ML-r2SCAN gives triclinic NbVCo<sub>3</sub> [P-1, no. 2] an ω<sub>p</sub> of 2.16 eV. ML-r2SCAN predicts that orthorhombic TaW<sub>6</sub>Mo<sub>5</sub> [Immm, no. 71] has a compression modulus of 293 GPa. ML-r2SCAN predicts that non-crystalline SnO<sub>2</sub>–Ga<sub>2</sub>O<sub>3</sub>–WO<sub>3</sub> (61.4 mol% SnO<sub>2</sub>, 13.6 mol% Ga<sub>2</sub>O<sub>3</sub>, 25 mol% WO<sub>3</sub>) (remark: a learned potential made the glass) has an ε(0) of 13.2. ML-r²SCAN with HSE06's shift predicts that non-crystalline In<sub>29</sub>As<sub>71</sub> (at.%) (remark: a learned potential made the glass; this method failed a lab check) has an estimated Tauc bandgap E<sub>g</sub> of 0.79 eV. ML-r2SCAN predicts that monoclinic RbNaCdO<sub>2</sub> [C2/m, no. 12] has an estimated energy band gap of 1.46 eV. ML-r²SCAN+rVV10 predicts that non-crystalline Mg<sub>0.78</sub>Zr<sub>0.22</sub>O<sub>0.52</sub>N<sub>0.46</sub> (remark: a learned potential made the glass) has a tensile modulus of 128 GPa. ML-r2SCAN gives monoclinic LaYAu<sub>4</sub>(001) surface [C2/m, no. 12] a workfunction of 4.09 eV. ML-r²SCAN with HSE06's shift predicts that non-crystalline SiO<sub>2</sub>–GeO<sub>2</sub> (93 mol% SiO<sub>2</sub>, 7 mol% GeO<sub>2</sub>) (remark: a learned potential made the glass; this method failed a lab check) has an estimated Tauc bandgap E<sub>g</sub> of 6.80 eV. ML-r2SCAN gives neutral Vac<sub>S</sub> in triclinic C<sub>8</sub>H<sub>16</sub>N<sub>4</sub>S<sub>2</sub> [P-1, no. 2] (in the sulfur-rich limit) a formation energy E<sub>f</sub> of 1.14 eV. ML-r2SCAN predicts that orthorhombic ZrW(010) surface [Cmmm, no. 65] has a workfunction of 4.05 eV. ML-r2SCAN predicts that amorphous SiO<sub>2</sub>/HfO<sub>2</sub> with a mixed-oxide dipole layer (75% Ca, 25% Bi) (remark: a learned potential made the glass; this method failed a lab check; the HfO2 is largely crystalline) has a V<sub>t</sub> shift of -0.916 V. ML-r²SCAN with HSE06 band edges predicts that In<sub>Cu</sub> in orthorhombic CuInZrSe<sub>3</sub> [Cmcm, no. 63] (growth conditions giving the lowest defect formation energy) (remark: further charges may be stable) has a defect formation energy with E<sub>F</sub> halfway between the VBM and CBM of 0.93 eV. ML-r2SCAN predicts that orthorhombic CsRbMgSn [Amm2, no. 38] has a shear modulus of 5.9 GPa. ML-r2SCAN gives monoclinic Nb<sub>8</sub>RuTc<sub>2</sub>(010) surface [C2/m, no. 12] a workfunction of 4.43 eV. ML-r²SCAN+rVV10 predicts that an Au(001)/BaO(001) (rock salt structure) stack (remark: this method failed a lab check) has a work of interfacial separation per unit area of 0.86 J m⁻². ML-r²SCAN+rVV10 gives NaAlSSe [Cc] (remark: without LO-TO splitting) a maximum zone-center phonon frequency (no LO-TO splitting) of 463 cm⁻¹.